Machine-learning estimates, not calculations

When a Nb(110) [Im-3m]/FePd(001) [P4/mmm] junction is calculated with surrogate r²SCAN+rVV10, the ideal work of separation is 4.7 J m⁻².
We ran surrogate r²SCAN+rVV10 on Rh(001) on Al-ended Ti2AlC(0001) (211 MAX structure) (remark: this method has passed no lab check, and failed one on pairs that react) and found that its ideal work of separation is 5.7 J m⁻².
We ran surrogate r²SCAN+rVV10 on a La2BiO2(103) [I4/mmm]/Pt2Ge(10-10) [P-62m] junction and found that its ideal work of separation is 1.7 J m⁻².
When Immm Ti3B4(001) on R-3 Mo3Te4(10-11) is calculated with surrogate r²SCAN+rVV10, the ideal work of separation is 2.2 J m⁻².
When a PtSe2(0001) [P-3m1]/TaO2(101) [P42/mnm] junction is calculated with surrogate r²SCAN+rVV10, the ideal work of separation is 0.8 J m⁻².
When a TmTl(100) [Pm-3m]/Al(100) [Fm-3m] junction is calculated with surrogate r²SCAN+rVV10, the ideal work of separation is 2.3 J m⁻².
We ran surrogate r²SCAN+rVV10 on a W(110) [Im-3m]/ZrMo2(111) [Fd-3m] junction and found that its ideal work of separation is 6.1 J m⁻².
We ran surrogate r²SCAN+rVV10 on a ZnAs(010) [Pbca]/KF(100) [Fm-3m] junction and found that its ideal work of separation is 0.2 J m⁻².
We ran surrogate r²SCAN+rVV10 on a ZrSe2(0001) [P-3m1]/Ar(110) [Fm-3m] junction and found that its ideal work of separation is 0.1 J m⁻².
We ran surrogate r²SCAN+rVV10 on R3m Ga3PO7(11-20) on Fm-3m BaS(100) and found that its ideal work of separation is 1.8 J m⁻².
We ran surrogate r²SCAN+rVV10 on a HfGeO4(001) [I41/a]/ZrO2(110) [Fm-3m] junction and found that its ideal work of separation is 2.7 J m⁻².
When In(101) on Ta2Si(101) (CuAl2 structure) is calculated with surrogate r²SCAN+rVV10 (remark: this method has passed no lab check, and failed one on pairs that react), the ideal work of separation is 2.3 J m⁻².